# Predictions of a model fitted to DFT for real and hypothetical materials (not calculations)

[ML-DFT (r2SCAN)] ScAmO3 (scandium americium oxide) [P1], evaluated at temperature T = 300 K: median velocity of the phonons responsible for heat conduction = 2.71 km/s
[ML-DFT (r2SCAN)] Ba-Ag-Al compound BaAg2Al [P63/mmc]: absorptive part of the interband relative permittivity at 2 eV = 7.6
[ML-DFT (r2SCAN)] monoclinic LaVO4: Fröhlich electron-phonon coupling parameter for holes = 6.1
[ML-r²SCAN shifted to the HSE06 gap] RbPd(SN4)2 [P-1]: optical absorption edge at 10 μm⁻¹ (direct transitions only) = 2.04 eV